Values estimated by a neural network for possibly hypothetical materials (not first-principles results):

ML-r²SCAN predicts that ZrPt3 in R-3m has a mean linear thermal expansion at 300 K of 8.5 ppm/K.
ML-r²SCAN+rVV10 gives the cubic K(110)/tetragonal KO(001) interface (remark: this method failed a lab check) a work of separation of 0.26 J/m².
ML-r²SCAN+rVV10 gives monolayer GaS on Sn(101) a unrelaxed work of separation of 0.27 J/m².
ML-r²SCAN gives CsAlO2 in R-3c (remark: without LO-TO splitting) a top optical phonon of 916 cm-1.
an ML model of the study of adsorption in HSE06+D4 (starting from r²SCAN's structures) gives a CaRhPd(101) slab in Pnma, orthorhombic an adsorption energy of OH by HSE06+D4 of -1.34 eV.
ML-r²SCAN+rVV10 gives Fd-3m YNi2(111) on Pnma PbCl2(100) (remark: this method failed a lab check) a work of separation of 1.81 J/m².
ML-r²SCAN+rVV10 predicts that C26H38Al4NiO4 in P-1, triclinic has a mean electron mass of 15.1 m_e.
ML-r²SCAN predicts that KSr5Ti4V2N12 in P4mm, tetragonal has a predicted band gap of 0.00 eV.
ML-r²SCAN+rVV10 predicts that amorphous Al62Hf29Zr9 oxide (remark: a learned potential made the glass) has a formation energy of -3.43 eV/atom.
ML-RPBE predicts that the (001) surface of MoO2 in P42/mnm has an adsorption energy of OH by RPBE of -0.61 eV.
ML-r²SCAN gives a perovskite BiInO3(110) slab in Pna2_1, orthorhombic an ionization energy of 5.61 eV.
ML-r²SCAN+rVV10 gives amorphous SiC1.5 (2.572 g/cc) (remark: a learned potential made the glass) a Young's modulus of 247 GPa.
ML-r²SCAN+rVV10 with HSE06 band edges predicts that an antimony-on-germanium substitution (SbGe) in Ge2TeSe in Pm, monoclinic (at the allowed chemical potentials that minimize its formation energy) (remark: further charges may be stable) has a formation energy with Fermi level in mid gap of 0.58 eV.
ML-HSE predicts that Ba6LuSbSeI3 in P31m, trigonal has a predicted band gap of 0.00 eV.
ML-r²SCAN predicts that a La3InO6(111) slab in Ia-3, cubic has an ionization energy of 5.13 eV.
ML-r²SCAN predicts that CdTe(001) covered by Pt2Si has an interface energy of 0.96 J/m².
an ML model of a dielectric-dependent hybrid + SOC predicts that the K0.5Ag0.5TaO3/BaTiO3 heterojunction, strained to CaZr0.5Ge0.5O3 (001) (remark: this method failed a lab check) has a hole barrier from the first layer into the second of -0.05 eV.
ML-r²SCAN gives AlGaAs2(110) covered by Zr2Ni an interface energy of -0.21 J/m².
ML-r²SCAN predicts that Ca3SbN in Pnma has an electronic permittivity of 8.3.
ML-r²SCAN+rVV10 predicts that K2ZrTeS2 in C2/m, monoclinic has a hole mass of 0.75 m_e.
ML-r²SCAN+U gives Mn2SiO4 in C2/c, monoclinic a hole mass of 5.2 m_e.
ML-r²SCAN predicts that Co2IrPt in P-6m2, hexagonal has a predicted band gap of 0.00 eV.
ML-r²SCAN predicts that stannite-type Ag2ZnSnS4 has a mean linear thermal expansion at 300 K of 6.3 ppm/K.
ML-r²SCAN with HSE06's shift gives amorphous Si22.2Mg7.5Ge6.1O64.2 (remark: a learned potential made the glass; this method failed a lab check) a predicted Tauc gap of 5.47 eV.